Machine-learning estimates, not calculations

We ran ML-HSE06 on Ag at a Si site paired with B on the Si site in diamond cubic Si [Fd-3m] and found that its binding energy (positive if they attract) (Fermi level at the valence band's top) is 0.73 eV.

When the first-neighbour pair formed by a single Na atom replacing Al and Sc occupying one Al site in α-Al2O3 is calculated with ML-HSE06 (remark: shallow levels aren't counted), the ε(-1/-2) referenced to the valence band edge is 1.64 eV.